Approximate values: calculated results with some random noise added.

Approximate DFT-r2SCAN | the (Sc_Al + O_N) complex in wurtzite AlN | transition level above valence band (0/-1) | 5.1 eV
Checked the approximate DFT-r2SCAN shift of the band offsets (In0.5Al0.5As less In0.5Ga0.5As) for the In0.5Al0.5As/In0.5Ga0.5As(001) heterostructure with an interfacial As atom replaced by Sb (at a coverage of 0.72 × 10¹⁴ atoms cm⁻²) and got -0.01 eV.
With approximate DFT-HSE06, the migration barrier (within the (0 0 1) plane) for Mn_i diffusion in tetragonal SnO (P4/nmm, charge state +2, unpaired electrons: 5) is 1.07 eV.
Going by approximate r2SCAN+rVV10, the work of separation for the AuSn(10-11)/Ho(0001) interface should be about 3.5 J/m².
System: the (Na_Zn + Al_Zn) complex in zinc-blende ZnS (F-43m); functional: approximate DFT-HSE06; binding energy (positive if they attract) (Fermi level at the valence band's top): 0.1 eV.
Question: For the (V_O + N_O) complex in sinoite (Si2N2O), what is the binding energy (positive if they attract) (Fermi level at the valence band's top) in approximate DFT-HSE06? Answer: -0.52 eV.
System: the interface of GaPSb (Sb fraction 0.75) with CdSSe (Se fraction 0.125), coherently strained to (110)-oriented ZnS0.375Te0.625; functional: approximate HSE06+SOC; hole barrier from the first layer into the second: about 1.7 eV.
In approximate DFT-HSE06, the transition level above valence band (+1/-1) associated with the (Ga_Al + C_Al) complex in α-Al2O3 (R-3c) (remark: C_Al–Ga_Al(-1) has rearranged away from the named sites) is 4.13 eV.
For the energy relative to the main interface site (in place of In, in the third atomic layer of InP) of Ga- or In-site Sc at the In0.5Ga0.5As-on-InP(001) interface (at a coverage of 1.43 × 10¹⁴ atoms cm⁻²), approximate DFT-HSE06 yields about 0.00 eV.
In this work, the hole barrier from the lower sheet into the upper for a vertical Bi2Te3/In2Se3-oct heterostructure of monolayers (remark: this method failed a lab check: barrier for holes) at the approximate r2SCAN+rVV10 with HSE06 band edges level is -1.21 eV.
Here the transition level above valence band (+1/0) for B on Si's site next to interstitial H in α-quartz SiO2 (P3221) is given by approximate DFT-HSE06 as about -0.09 eV.
For the migration barrier (in all three dimensions) of diffusion of oxygen-site fluorine via oxygen vacancies in anatase TiO2 (I4_1/amd, charge state +3) (remark: The guest and the vacancy have formal charges of one sign, so they may repel, and be kept together only by the definition; The lowest form's or the saddle's largest moves, in the smaller cell and then in HSE06, add up to over 0.8 Å, so HSE06's value is less sure), approximate DFT-r2SCAN yields about 1.77 eV.
If you need the hole barrier for a CoSi electrode on a-ZrO2 (remark: a learned potential made the glass; doubtful), approximate r2SCAN with HSE06 band edges gives 3.72 eV.
We consider a (10-14) grain boundary in Ru, second form, with C in hole 2 and C in hole 3 and C for its tight atom, for which the approximate r2SCAN (Ansatz, on a learned potential's structure, mesh ang: 32) segregation energy per defect is about -1.28 eV.
As for N on O's site next to interstitial Cu in alpha-quartz SiO2 (P3221) (remark: the host may rearrange around N_O–Cu_i(-2)), the transition level above valence band (0/-2) with approximate DFT-HSE06 comes out at 6.81 eV.
The predicted electron barrier for ScGa2 on AlGaN2(10-10) (remark: this method failed its lab check), using approximate r2SCAN with HSE06 band edges, is about 1.89 eV.
The approximate DFT-HSE06 value of the transition level above valence band (+2/+1) for Ca on Al's site next to a vacancy of Al in wurtzite AlN (P63mc) (remark: Ca_Al–v_Al(+2) can rearrange into a lower defect; the host may rearrange around Ca_Al–v_Al(+2); Ca_Al–v_Al(+1) can rearrange into a lower defect; the host may rearrange around Ca_Al–v_Al(+1); Ca_Al–v_Al can rearrange into a lower defect) is about 0.93 eV.
